Estimated by a model fitted to DFT

The Cl_O-N_i pair in rutile TiO2 was studied in ML-HSE06, where its binding energy associated with Cl_O(+1) + N_i(+1) → Cl_O–N_i(+2) equals -0.1 eV. Cl on O's site next to interstitial H in cubic In2O3 was studied in ML-predicted HSE06, where its energy lowering upon pairing, Cl_O(+1) + H_i(+1) → Cl_O–H_i(+2) equals -0.31 eV. A complex of Cd on the Zr site and W in place of one Zr atom in monoclinic ZrO2 was studied in ML-HSE06 (remark: shallow levels aren't counted), where its distance of the -1/-2 level below the conduction band equals 1.24 eV. Within surrogate HSE06, the Al_N-N_Al complex in wurtzite AlN (space group P63mc) is found to have a complex binding energy for total charge -4 of 5.02 eV. Nb on Al's site next to Sn on Al's site in α-Al2O3 was studied in ML-predicted HSE06 (remark: shallow levels aren't counted), where its ε(-2/-3) − E_V equals 7.81 eV. Within ML-r2SCAN, diffusing B interstitials [+1] in GeO2 (rutile) is found to have a diffusion barrier of 1.3 eV. The V_O-Fe_i complex in polar orthorhombic HfO2 was studied in estimated HSE06, where its fixed-charge binding energy for v_O(-1) + Fe_i(0) → v_O–Fe_i(-1) equals 1.13 eV. The +3 state of In on interstitial sites in SiC (space group P63mc) (4H) was studied in surrogate HSE06, where its diffusion barrier equals 2.23 eV. Within estimated HSE06, the W_Y-V_Y complex in bixbyite Y2O3 (remark: shallow levels aren't counted) is found to have a transition level above valence band (-1/-2) of 3.85 eV. Within ML-HSE06, a vacancy of O next to interstitial Mn in wurtzite ZnO (space group P63mc) is found to have a pair binding energy at total charge +2 of 0.84 eV. The +3 state of mobile interstitial Cl in rock-salt MgO was studied in ML-predicted r2SCAN, where its migration barrier equals 1.54 eV. Y on the Ga site next to a Ga_i interstitial in β-Ga2O3 was studied in ML-estimated HSE06, where its binding energy for Y_Ga(0) + Ga_i(+1) → Y_Ga–Ga_i(+1) equals 0.23 eV. The -1 state of Cu on interstitial sites in orthorhombic Si2N2O was studied in surrogate r2SCAN, where its activation energy for migration equals 0.43 eV. Within surrogate HSE06, an interstitial Li atom next to an interstitial Li atom in α-quartz SiO2 (remark: shallow levels aren't counted) is found to have a +2/0 charge-state transition energy above the VBM of 4.97 eV. Within ML-estimated r2SCAN, the Sb_Zn–V_Zn complex [-1] in ZnS (zinc-blende) is found to have an activation energy for migration of 1.6 eV. As on N's site next to B on Si's site in β-Si3N4 (space group P63/m) was studied in surrogate HSE06, where its binding energy evaluated at the conduction band's bottom equals 0.57 eV. Within estimated HSE06, platinum at a silicon site next to a N_i interstitial in Si-I is found to have a stabilization energy of the pair in Pt_Si(0) + N_i(0) → Pt_Si–N_i(0) of 1.47 eV. F on N's site next to interstitial Li in BN (space group F-43m) was studied in estimated HSE06, where its binding energy with pair and constituents neutral equals 2.46 eV. Within ML-HSE06, the +5 state of As interstitial in Sc2O3 (space group Ia-3) (bixbyite) is found to have a migration energy of 2.15 eV. Within surrogate HSE06, one B atom in place of a host Si atom next to an extra Li atom between lattice sites in ZrSiO4 (space group I41/amd) is found to have a binding energy (attraction positive) for B_Si(-1) + Li_i(+1) → B_Si–Li_i(0) of 0.98 eV. K migration by the interstitial mechanism in CaF2 (space group Fm-3m) (fluorite-type, charge +1) was studied in ML-estimated r2SCAN, where its energy barrier for diffusion (excluding formation) equals 2.08 eV. Within surrogate r2SCAN, P(i)^+1 in InGaZnO4 (space group P2/m) (ordered crystalline) is found to have a hopping barrier for long-range diffusion of 1.11 eV. Al at a site normally held by Hf and Zn occupying one Si site on neighbouring sites in HfSiO4 (space group I41/amd) was studied in ML-HSE06, where its pair binding energy (Al_Hf(-1) + Zn_Si(0) → Al_Hf–Zn_Si(-1)) equals 0.92 eV. Within surrogate HSE06, iodine in place of one selenium atom paired with interstitial manganese in zinc-blende ZnSe is found to have a stabilization energy of the pair in I_Se(+1) + Mn_i(+2) → I_Se–Mn_i(+3) of -0.86 eV.